ML estimates for known or invented materials.

We ran ML-HSE06 on Nb3O24P6Sb (R3) and found that its predicted E_g^dir is 2.8 eV.

When C18H18Sb2Br6Te4 (P-1) is calculated with ML-HSE06, the predicted E_g^dir is 1.5 eV.

We ran ML-r2SCAN+U on the nickel tungsten oxide Ni2WO5 (Cc) and found that its predicted E_g^dir is 2.4 eV.

We ran ML-r2SCAN+rVV10 on Ac2N2NpO2 (C2/m) and found that its predicted E_g^dir is 0.6 eV.

We ran ML-r2SCAN+U on the lanthanum vanadium oxide La2VO6 (C2/c) and found that its predicted E_g^dir is 1.7 eV.

We ran ML-r2SCAN+rVV10 on the yttrium indium nitride Y4InN5 (R-3m) and found that its predicted E_g^dir is 1.5 eV.

We ran ML-r2SCAN+rVV10 on the thallium barium protactinium selenide Tl3Ba2PaSe6 (C2/m) and found that its predicted E_g^dir is 1.6 eV.

When Cu2GeTe4Zn (I-4) is calculated with ML-r2SCANh, the predicted E_g^dir is 0.7 eV.

We ran ML-HSE06 on SrDy(VO4)2 (C2/m) (remark: 4f levels left out) and found that its predicted E_g^dir is 2.1 eV.

When the hafnium titanium sulfide HfTi4S10 (P-3m1) is calculated with ML-HSE06, the predicted E_g^dir is 1.0 eV.

We ran ML-r2SCAN+rVV10 on CrCsRbS2Se2 (P-1) and found that its predicted E_g^dir is 1.1 eV.

When C13H18BrNO (P1) is calculated with ML-HSE06, the predicted E_g^dir is 4.7 eV.

We ran ML-HSE06 on the chromium titanium oxide CrTi2O5 (P-1) and found that its predicted E_g^dir is 1.6 eV.

We ran ML-r2SCAN+rVV10 on K6SrCl8 (Fm-3m) and found that its predicted E_g^dir is 5.9 eV.

We ran ML-HSE06 on the strontium magnesium zinc fluoride SrMg2ZnF8 (Cmmm) and found that its predicted E_g^dir is 8.0 eV.

When Lu2O4 (Fmmm) is calculated with ML-r²SCAN, the predicted E_g^dir is 4.3 eV.